# Surrogate-model predictions for materials that may not exist

| Crystal | Symmetry | System | Theory | Remark | Transition level above valence band (+1/0) [eV] |
|---|---|---|---|---|---|
| Ag2CdZn3Ga2S8 | P1 | Li on Zn's site | ML-DFT-HSE06 | further charges may be stable | 0.1 |
| NbAsO4 | Pna21 | Nb on As's site | ML-DFT-HSE06 | further charges may be stable | 3.0 |
| spinel ZnSc2O4 | - | O-site Cl (Cl_O) | ML-DFT-HSE06 | further charges may be stable | 4.8 |
| monoclinic Bi7NdO12 | No. 15 | Nd interstitial (Nd_i) | ML-r2SCAN with HSE06 band edges | further charges may be stable; 4f levels left out | 2.9 |
| hexagonal tungsten diselenide | No. 194 | Se-site N (N_Se) | ML-DFT-HSE06 | further charges may be stable | 0.0 |
| monoclinic palladium selenite | No. 12 | Pd-site Ir (Ir_Pd) | ML-DFT-HSE06 | further charges may be stable | 0.9 |
| rhombohedral GaAlF6 | No. 148 | Al-site Ti (Ti_Al) | ML-DFT-HSE06 | further charges may be stable | 5.4 |
| cubic Cd7ZnTe8 | No. 216 | Cd-site In (In_Cd) | ML-DFT-HSE06 | further charges may be stable | 1.6 |
| hexagonal rubidium antimonide | No. 194 | Sb-site Te (Te_Sb) | ML-DFT-HSE06 | further charges may be stable | 0.6 |
| RbVO(As2O7) | P21/c | O vacancy | ML-DFT-HSE06 | further charges may be stable | 2.2 |
| trigonal BaMg2P2 | No. 164 | Mg-site Al (Al_Mg) | ML-DD-RSH-CAM | further charges may be stable | 2.0 |
| hexagonal AgCuGa2O4 | No. 187 | Ga-site Ge (Ge_Ga) | ML-r2SCAN with HSE06 band edges | further charges may be stable | 1.6 |